ML-r2SCAN+U+rVV10 predicts that trigonal AlInPbI6 [P312, #149] has a hole mass (in the ab plane) of 1.17 m_e.
ML-r2SCAN+rVV10 gives tetragonal BeCu2GeTe4 [I-42m, #121] a volume of 25.3 Å³ per atom.
ML-r2SCAN+rVV10 gives the WO2(100)–Sb(0001) interface (remark: this method failed a lab check) a work of adhesion (at most twice the metal's surface energy) of 0.56 J/m².
ML-r2SCAN+rVV10 and r2SCAN gives rhombohedral InCaAsTe [R3m, #160] a largest shear d of 12.2 pC/N.
ML-r²SCAN gives orthorhombic ZnNiNbTi [Pmmm, #47] a cohesive energy of 4.50 eV/atom.
ML-r²SCAN predicts that rhombohedral AlNa2TlF6 [R-3, #148] has an electron mass (in the ab plane) of 0.92 m_e.
ML-r2SCAN+U and PBEsol+U predicts that orthorhombic Hf2CoO5 [Cmcm, #63] has a refractive index of 2.08.
ML-HSE06 predicts that Sb2W2O11 [P21/c] has an estimated least direct gap with spin-orbit coupling of 3.81 eV.